## NaPbPd6O8 (sodium lead palladium oxide) (Pm-3, #200)
ML-HSE06 hybrid DFT results
predicted band gap Eg: 0.00 eV